The ML-estimated C12 of Mg₀.₈Ni₀.₂H₂ is 22 GPa.
Be2 C1 O4; ML-estimated elastic constant C12; 48.9 GPa